Estimates from a network trained on simulations for materials that may not exist (not calculations).

ML-r2SCAN+rVV10 run on KNaSnS3 in P-1 finished: Debye temperature of the mean phonon frequency = 331 K
ML-r2SCAN+rVV10 run on triclinic CrPSe₄ in P1̄, triclinic finished: Debye temperature of the mean phonon frequency = 373 K
ML-r2SCAN run on monoclinic Np₂TlF₈ in C2/m, monoclinic finished: Debye temperature of the mean phonon frequency = 401 K
ML-r2SCAN run on hexagonal In₂Au in P6₃/mmc, hexagonal finished: Debye temperature of the mean phonon frequency = 173 K
ML-r2SCAN run on rhombohedral Al₇Au₃In in R3̄c, rhombohedral finished: Debye temperature of the mean phonon frequency = 369 K
ML-r2SCAN+rVV10 run on FrAuNpSe3 in Cmcm finished: Debye temperature of the mean phonon frequency = 203 K
ML-r2SCAN+U run on monoclinic ReNiCa₂O₆ in P2₁/c, monoclinic finished: Debye temperature of the mean phonon frequency = 638 K
ML-r2SCAN run on orthorhombic CdKAsO₄ in Pnma, orthorhombic finished: Debye temperature of the mean phonon frequency = 634 K